orthorhombic GdLiSi$_{2}$N$_{4}$ (Pna2$_{1}$)
functional: ML-r²SCAN
hole mass: 2.42 m_e

triclinic InBeLiPO$_{4}$F$_{3}$ (P-1)
functional: ML-r²SCAN
hole mass: 8.9 m_e

BaIn2Mo2P2O13 (Cc)
functional: ML-r²SCAN+U
hole mass: 8.6 m_e

tetragonal Tl$_{2}$IBr$_{4}$ (P4/mmm)
functional: ML-r²SCAN+rVV10
hole mass: 1.98 m_e

LiGaCl2 (Ima2)
functional: ML-r²SCAN+rVV10
hole mass: 0.74 m_e

triclinic W$_{19}$O$_{30}$ (P1)
functional: ML-r²SCAN+U
hole mass: 10.3 m_e

LaBi2O4Cl (Cmmm)
functional: ML-r²SCAN
hole mass: 1.32 m_e

monoclinic Fr$_{2}$SbF$_{8}$ (C2/m)
functional: ML-r²SCAN
hole mass: 16.4 m_e

Fe2BiBr8 (C2/m)
functional: ML-r²SCAN+U+rVV10
hole mass: 5.3 m_e

tetragonal Cd$_{8}$Zn$_{4}$Se$_{9}$S$_{3}$ (I4mm)
functional: ML-r²SCAN+rVV10
hole mass: 0.79 m_e

orthorhombic GaNaBr$_{4}$ (Pnma)
functional: ML-r²SCAN+rVV10
hole mass: 3.23 m_e

monoclinic Al$_{2}$K$_{4}$B$_{3}$O$_{7}$F$_{5}$ (Cc)
functional: ML-r²SCAN
hole mass: 11.2 m_e

triclinic Ti$_{8}$Si$_{16}$O$_{47}$S (P1)
functional: ML-r²SCAN
hole mass: 17.1 m_e

triclinic Al$_{2}$MnSeS$_{3}$ (P1)
functional: ML-r²SCAN
hole mass: 4.3 m_e

NiP2Se6 (C2)
functional: ML-r²SCAN+rVV10
hole mass: 1.02 m_e

monoclinic C$_{5}$H$_{5}$NS (P2$_{1}$/c)
functional: ML-r²SCAN+rVV10
hole mass: 5.3 m_e

monoclinic N$_{2}$H$_{8}$TaF$_{7}$ (P2$_{1}$/c)
functional: ML-r²SCAN+rVV10
hole mass: 21.1 m_e

rhombohedral Cr$_{2}$ScAsO$_{6}$ (R3)
functional: ML-r²SCAN+U
hole mass: 6.8 m_e

monoclinic C$_{2}$H$_{6}$N$_{6}$O$_{2}$ (Cc)
functional: ML-r²SCAN+rVV10
hole mass: 7.4 m_e

monoclinic SnPbSr$_{2}$O$_{6}$ (P2$_{1}$/c)
functional: ML-r²SCAN
hole mass: 2.23 m_e

tetragonal ZrLa$_{2}$S$_{5}$ (I4/m)
functional: ML-r²SCAN
hole mass: 0.67 m_e

triclinic Tm$_{3}$Y$_{13}$Se$_{12}$O$_{12}$ (P1)
functional: ML-r²SCAN
hole mass: 1.02 m_e

tetragonal HgLi$_{2}$GeO$_{4}$ (I-42m)
functional: ML-r²SCAN
hole mass: 2.01 m_e

rhombohedral Ta$_{3}$LaMg$_{3}$O$_{12}$ (R3m)
functional: ML-r²SCAN
hole mass: 3.7 m_e